Approximate values: calculated results with some random noise added.

According to approximate PBE0, the binding energy (positive if they attract) (Al_Si(-1) + Cu_i(+2) → Al_Si–Cu_i(+1)) for Al on Si's site next to interstitial Cu in alpha-quartz SiO2 (P3221) equals 2.67 eV.
Approximate HSE06 hybrid DFT puts the binding energy (positive if they attract) (Fermi level at the conduction band's bottom) for the Ge_Si-H_i associate in quartz (SiO2) (P3_221, #154) at 0.32 eV.
We report the approximate HSE06 hybrid DFT binding energy (positive if they attract) (In_Zn(+1) + Li_Zn(-1) → In_Zn–Li_Zn(0)) for the In_Zn-Li_Zn associate in zinc-blende ZnSe as about 0.5 eV.
Note that the approximate PBE0 binding energy (positive if they attract) (Ga_Hf(-1) + H_i(+1) → Ga_Hf–H_i(0)) for the Ga_Hf-H_i associate in Hf1 O4 Zr1 (Pc, #7, atomically ordered alloy) is 0.14 eV.
The approximate HSE06 hybrid DFT prediction for the binding energy (positive if they attract) (Fermi level at the valence band's top) of the F_O-N_O associate in theta-Al2O3 is about -1.6 eV.
Approximate HSE06 hybrid DFT binding energy (positive if they attract) (Hf_Ga(+1) + Li_Ga(+1) → Hf_Ga–Li_Ga(+2)) for the Hf_Ga-Li_Ga associate in monoclinic Ga2O3: -0.1 eV.
Going by approximate r2SCAN meta-GGA, the binding energy (positive if they attract) (La_Hf(-1) + W_Hf(-4) → La_Hf–W_Hf(-5)) for the La_Hf-W_Hf associate in Hf1 O4 Zr1 (Pc, #7, atomically ordered alloy) (remark: some electrons of La_Hf–W_Hf(-5) may be the host's own; La_Hf–W_Hf(-5) may not be converged; some electrons of W_Hf(-4) may be the host's own) should be about -0.04 eV.
With the approximate HSE06 hybrid DFT functional, the binding energy (positive if they attract) (Fermi level at the valence band's top) for the In_Ga-N_As associate in ZB GaAs works out to 0.30 eV.
Next is the P_C-H_i associate in C (Fd-3m, #227), where approximate r2SCAN meta-GGA puts the binding energy (positive if they attract) (P_C(+1) + H_i(-1) → P_C–H_i(0)) at 1.83 eV.
Within the approximate HSE06 hybrid DFT approximation, the binding energy (positive if they attract) (Fermi level at the host's own trapped hole's level) for the Ta_Zr-H_i associate in m-ZrO2 takes the value about -0.03 eV.
